Formula, Method, Remark, Work of separation [J/m²]
silver(111) in contact with Si-terminated pentatungsten trisilicide (110) (W5Si3 type), ML-r2SCAN+rVV10, this method failed a lab check, 2.04
nickel(111) in contact with Ti-terminated titanium tin carbide (0001) (211 MAX type), ML-r2SCAN+rVV10, this method failed a lab check, 5.26
W(110) on BaF2(111) (fluorite structure), ML-r2SCAN+rVV10, this method failed a lab check, 0.69
Ni(111) on IrO2(101) (rutile structure), ML-r2SCAN+rVV10, this method failed a lab check, 3.03
Rh(111) on V-ended SrVO3(001) (cubic perovskite structure), ML-r2SCAN+rVV10, this method failed a lab check, 1.93
molybdenum(110) in contact with Ti-terminated lead titanate (100) (tetragonal perovskite type), ML-r2SCAN+rVV10, this method failed a lab check, 2.24
gallium(010) in contact with N-terminated ditantalum nitride (11−21) (ε-Fe2N type), ML-r2SCAN+rVV10, this method failed a lab check, 1.77
Pb(111) on MgGa2O4(001) (spinel structure), ML-r2SCAN+rVV10, this method failed a lab check, 0.45
CuZn(110) on BeO(10−10) (wurtzite structure), ML-r2SCAN+rVV10, this method failed a lab check, 0.54
palladium(111) in contact with tantalum nitride (10−11) (ε-TaN structure), ML-r2SCAN+rVV10, this method failed a lab check, 3.66
Bi(0001) on TiSi-ended Ti5Si3(0001) (Mn5Si3 structure), ML-r2SCAN+rVV10, this method failed a lab check, 1.28
Au(111) on Hf-ended HfB2(0001) (aluminium diboride structure), ML-r2SCAN+rVV10, this method failed a lab check, 4.34